{"compound": "4H-SiC(000-1) contacted by Be", "method": "ML-r2SCAN with HSE06 band edges", "remark": "this method failed a lab check", "n-type SBH [eV]": 2.05}
{"compound": "GeCrAs2", "space_group": "P4/mmm", "method": "ML-r2SCAN, quasi-harmonic to first order", "average linear CTE at 300 K (r2SCAN) [10⁻⁶/K]": 14.5}
{"compound": "Zr6N (zirconium nitride)", "space_group": "P-31m", "system": "(2-1-11)-oriented surface", "method": "an ML model of the study of adsorption in HSE06+D4 (starting from r2SCAN's structures)", "adsorption energy of nitrogen from HSE06 with the D4 dispersion correction [eV]": -3.87}
{"compound": "Ta6SiGe3", "space_group": "C2/m", "system": "Ge migration by the interstitial mechanism, path: the easiest", "method": "ML-r2SCAN on a learned potential's paths", "migration energy barrier [eV]": 0.96}
{"compound": "K2PbIn2O6 (potassium lead indium oxide)", "space_group": "Cmcm", "system": "(021)-oriented surface", "method": "ML-r2SCAN meta-GGA", "ionization potential (IP) [eV]": 4.75}
{"compound": "LaY3S4", "space_group": "Cmmm", "method": "ML-r2SCAN+rVV10", "estimated band gap Eg [eV]": 0.00}
{"compound": "Ti2CrCu6Sn3O12", "space_group": "P-1", "system": "point defect P_Cr", "method": "ML-r2SCAN with HSE06 band edges", "remark": "further charges may be stable", "(-/0) acceptor level above the valence band [eV]": 1.75}
{"compound": "RhPb on ZnSe(110)", "method": "ML-r2SCAN meta-GGA", "interface energy E_int [J/m²]": 0.64}
{"compound": "Ti5Si3(10-10) [P6_3/mcm]/HfSe3(001) [P2_1/m] interface", "method": "ML-r2SCAN+rVV10", "remark": "this method failed a lab check", "ideal work of separation [J/m²]": 2.80}
{"compound": "FeCo2Ni8Pd6W8", "space_group": "R3m", "method": "ML-r2SCAN meta-GGA", "estimated band gap Eg [eV]": 0.00}
{"compound": "Zr5Pb3 on H-terminated diamond(110)", "method": "ML-r2SCAN with HSE06 band edges", "remark": "this method failed a lab check", "n-type SBH [eV]": 4.91}
{"compound": "a-SiO2/a-HfO2 interface with Na–Sn oxide interlayer (cation ratio 75:25)", "method": "ML-r2SCAN meta-GGA", "remark": "a learned potential made the glass; this method failed a lab check; the HfO2 is largely crystalline", "threshold-voltage change (ΔVTH) [V]": -1.262}